According to ML-r²SCAN+rVV10 with HSE06 band edges, the SrF2(110)/LaSF(101) interface, lattice match 2 has a valence offset (film less substrate) of -3.83 eV.
At the ML-r²SCAN+rVV10 with HSE06 band edges level, the LiBr(100)/KLaS2(10-14) interface shows a valence offset (film less substrate) of -0.99 eV.
At the ML-r²SCAN+rVV10 with HSE06 band edges level, I41/amd ThCl4(001) on Fd-3m Ge(100) shows a valence offset (film less substrate) of -3.69 eV.
According to ML-r²SCAN+rVV10 with HSE06 band edges, the LaN(100)/Si(100) interface, lattice match 2 has a valence offset (film less substrate) of -0.53 eV.
At the ML-r²SCAN+rVV10 with HSE06 band edges level, the LiH(100)/SmTeF(001) [P4/nmm] interface (remark: 4f levels left out) shows a valence offset (film less substrate) of 0.48 eV.
At the ML-r²SCAN+rVV10 with HSE06 band edges level, Fm-3m LiF(100) on Fd-3m MgAl2O4(110) shows a valence offset (film less substrate) of -2.55 eV.
According to ML-r²SCAN+rVV10 with HSE06 band edges, the LiO(10-10)/LaCuOSe(100) interface has a valence offset (film less substrate) of -1.34 eV.
At the ML-r²SCAN+rVV10 with HSE06 band edges level, the WS2(0001)/ZnSnSb2(110) interface shows a valence offset (film less substrate) of -0.79 eV.
According to ML-r²SCAN+rVV10 with HSE06 band edges, the TlSe(100)/CsPbF3(100) interface has a valence offset (film less substrate) of -0.19 eV.
According to ML-r²SCAN+rVV10 with HSE06 band edges, the rhombohedral LaAlO3(10-14)/AlP(110) interface has a valence offset (film less substrate) of -3.25 eV.
At the ML-r²SCAN+rVV10 with HSE06 band edges level, I4/mmm Sr3Ti2O7(001) on R-3m Th3N4(0001) shows a valence offset (film less substrate) of -2.21 eV.
According to ML-r²SCAN+rVV10 with HSE06 band edges, Fm-3m SrO(100) on R-3m NaHoS2(0001) (remark: 4f levels left out) has a valence offset (film less substrate) of -0.43 eV.
At the ML-r²SCAN+rVV10 with HSE06 band edges level, the SnS2(0001)/rhombohedral Al2O3(01-12) interface, lattice match 2 shows a valence offset (film less substrate) of 0.86 eV.
According to ML-r²SCAN+rVV10 with HSE06 band edges, the GaGeTe(0001)/MgF2(100) interface has a valence offset (film less substrate) of 6.63 eV.
At the ML-r²SCAN+rVV10 with HSE06 band edges level, the PtP2(100)/La2O2Te(102) interface shows a valence offset (film less substrate) of -0.25 eV.
According to ML-r²SCAN+rVV10 with HSE06 band edges, the RbF(100)/Li3NbO4(100) interface has a valence offset (film less substrate) of -1.74 eV.
According to ML-r²SCAN+rVV10 with HSE06 band edges, Fm-3m Na2O(111) on I41/amd BaCu2O2(112) has a valence offset (film less substrate) of -0.16 eV.
At the ML-r²SCAN+rVV10 with HSE06 band edges level, the PbF2(111)/monoclinic BiVO4(010) interface shows a valence offset (film less substrate) of -0.39 eV.
At the ML-r²SCAN+rVV10 with HSE06 band edges level, the Na2HgO2(110)/LaCuOS(101) interface shows a valence offset (film less substrate) of -1.91 eV.
At the ML-r²SCAN+rVV10 with HSE06 band edges level, the ZnO(11-20)/PbI2(0001) [4H polytype] interface shows a valence offset (film less substrate) of -0.02 eV.
According to ML-r²SCAN+rVV10 with HSE06 band edges, the CaSnF6(01-12)/Ba2In2O5(100) interface has a valence offset (film less substrate) of -5.47 eV.
At the ML-r²SCAN+rVV10 with HSE06 band edges level, the Se(10-10)/monoclinic BiVO4(010) interface, lattice match 2 shows a valence offset (film less substrate) of 1.99 eV.
At the ML-r²SCAN+rVV10 with HSE06 band edges level, the AgAuF4(110)/Xe(100) interface shows a valence offset (film less substrate) of 0.93 eV.
According to ML-r²SCAN+rVV10 with HSE06 band edges, the CdBr2(0001) [4H polytype]/cubic HfO2(110) interface has a valence offset (film less substrate) of -1.62 eV.
According to ML-r²SCAN+rVV10 with HSE06 band edges, the MgO2H2(0001)/CoF2(110) interface has a valence offset (film less substrate) of 1.99 eV.
At the ML-r²SCAN+rVV10 with HSE06 band edges level, the SnSe(010) [Cmcm]/Zn2V2O7(110) interface shows a valence offset (film less substrate) of 3.18 eV.
According to ML-r²SCAN+rVV10 with HSE06 band edges, the Cu2ZnGeS4(001)/ScAlN2(010) [wurtzite (10-10)] interface has a valence offset (film less substrate) of 0.52 eV.
At the ML-r²SCAN+rVV10 with HSE06 band edges level, the Ba2ZnAs2(010)/SrS(100) interface shows a valence offset (film less substrate) of 2.03 eV.
According to ML-r²SCAN+rVV10 with HSE06 band edges, the Cu3VSe4(110)/TlBiS2(0001) interface has a valence offset (film less substrate) of -0.12 eV.
At the ML-r²SCAN+rVV10 with HSE06 band edges level, the BP(110)/CuGaS2(101) interface shows a valence offset (film less substrate) of 0.23 eV.
At the ML-r²SCAN+rVV10 with HSE06 band edges level, the YTaO4(001)/SnSe2(0001) interface shows a valence offset (film less substrate) of -2.00 eV.
At the ML-r²SCAN+rVV10 with HSE06 band edges level, the InAs(110)/MgWO4(010) interface shows a valence offset (film less substrate) of 2.95 eV.